Estimated by a model fitted to DFT

estimated r2SCAN+rVV10 run on hexagonal K3Sb (0001) covered by CsCl-type TbMg (111) (remark: this method failed a lab check: work of separation) finished: work of separation W_sep = 0.79 J m⁻²
estimated r2SCAN+rVV10 run on cubic NaBr (100) covered by tetragonal NbRu (111) (remark: this method failed a lab check: work of separation) finished: work of separation W_sep = 0.92 J m⁻²
estimated r2SCAN+rVV10 run on orthorhombic Ba2ZnBi2 (110) covered by rhombohedral RbLuSe2 (0001) finished: work of separation W_sep = 0.6 J m⁻²
estimated r2SCAN+rVV10 run on interface between Sb (0001) and WSi2 (101) (molybdenum disilicide structure) (remark: this method has passed no lab check, and failed one on pairs that react) finished: work of separation W_sep = 1.19 J m⁻²
estimated r2SCAN+rVV10 run on Cmc21 BaMgF4(010) on F-43m TiPtGe(110) finished: work of separation W_sep = 1.2 J m⁻²
estimated r2SCAN+rVV10 run on cubic CdF2 (110) covered by rhombohedral Bi (0001) (remark: this method failed a lab check: work of separation) finished: work of separation W_sep = 0.5 J m⁻²
estimated r2SCAN+rVV10 run on orthorhombic ZnCl2 (100) covered by P-AuBr (001) finished: work of separation W_sep = 0.21 J m⁻²
estimated r2SCAN+rVV10 run on interface between Al3Sc (111) and ZrSi2 (001) (C49 structure) (remark: this method has passed no lab check, and failed one on pairs that react) finished: work of separation W_sep = 2.32 J m⁻²